Estimated by a model fitted to DFT

bulk hexagonal BN, Mg_B-Li_i pair / ML-predicted HSE06 / binding energy for all-neutral constituents: 5.51 eV